Within ML-r2SCAN meta-GGA, orthorhombic La2Zr2O7 (space group Cmc2_1) is found to have a mh* of 4.9 mₑ.

Within ML-r2SCAN meta-GGA, rhombohedral Ca3In(BO3)3 (space group R-3) is found to have a mh* of 9.8 mₑ.